a-Hf24.7Si7.8Mg1.4O66.2 | ML-r²SCAN+rVV10 (remark: a learned potential made the glass) | material density: 7.6 g/cm3
Nd2PdGa(0001) in No. 160 | an ML model of the study of adsorption in HSE06 (starting from r²SCAN's structures) | H adsorption energy (HSE06): -0.8 eV